# Learned estimates of DFT results for possibly hypothetical materials (not simulated directly)

Within ML-r2SCAN with hybrid band edges, a-Be0.6Ge0.4O1.4 in contact with GaN (remark: a learned potential made the glass; this method failed a lab check) is found to have a conduction band offset (Be0.6Ge0.4O1.4 relative to GaN) of 1.84 eV.
Within ML-r2SCAN with hybrid band edges, amorphous Zr0.8Hf0.2Si1.45Ta0.36 on SiGe (remark: a learned potential made the glass; this method failed a lab check) is found to have a conduction band offset (Zr0.8Hf0.2Si1.45Ta0.36 relative to SiGe) of 1.14 eV.
Within ML-r2SCAN with hybrid band edges, a-Nb2S5 in contact with Ge (remark: a learned potential made the glass; this method failed a lab check) is found to have a conduction band offset (Nb2S5 relative to Ge) of 1.20 eV.
Within ML-r2SCAN with hybrid band edges, amorphous Sr0.6Ta0.4O1.6 on GaN (remark: a learned potential made the glass; this method failed a lab check) is found to have a conduction band offset (Sr0.6Ta0.4O1.6 relative to GaN) of 1.82 eV.
Within ML-r2SCAN with hybrid band edges, a-Si0.6Ti0.4O2 in contact with single-layer MoS2 (remark: a learned potential made the glass; this method failed a lab check) is found to have a conduction band offset (Si0.6Ti0.4O2 relative to MoS2) of 1.36 eV.
a-Al0.7Y0.3O0.6N0.6 in contact with GaN was studied in ML-r2SCAN with hybrid band edges (remark: a learned potential made the glass; this method failed a lab check), where its conduction band offset (Al0.7Y0.3O0.6N0.6 relative to GaN) equals 1.28 eV.
Within ML-r2SCAN with hybrid band edges, amorphous Mg0.9Hf0.1O1.1 on SiGe (remark: a learned potential made the glass; this method failed a lab check) is found to have a conduction band offset (Mg0.9Hf0.1O1.1 relative to SiGe) of 1.88 eV.
a-P0.8Tm0.2O2.3 in contact with 4H-SiC was studied in ML-r2SCAN with hybrid band edges (remark: a learned potential made the glass; this method failed a lab check; 4f levels left out), where its conduction band offset (P0.8Tm0.2O2.3 relative to 4H-SiC) equals 4.20 eV.
Within ML-r2SCAN with hybrid band edges, a-Ta0.6Si0.4O2.3 in contact with 4H-SiC (remark: a learned potential made the glass; this method failed a lab check) is found to have a conduction band offset (Ta0.6Si0.4O2.3 relative to 4H-SiC) of 0.79 eV.
a-Zr0.7Hf0.3O2 in contact with SiGe was studied in ML-r2SCAN with hybrid band edges (remark: a learned potential made the glass; this method failed a lab check), where its conduction band offset (Zr0.7Hf0.3O2 relative to SiGe) equals 1.61 eV.
a-GeO in contact with Ge7Sn was studied in ML-r2SCAN with hybrid band edges (remark: a learned potential made the glass; this method failed a lab check), where its conduction band offset (GeO relative to Ge7Sn) equals 2.13 eV.
amorphous Al0.5Hf0.5O1.07N0.46 on monolayer MoS2 was studied in ML-r2SCAN with hybrid band edges (remark: a learned potential made the glass; this method failed a lab check), where its conduction band offset (Al0.5Hf0.5O1.07N0.46 relative to MoS2) equals 1.95 eV.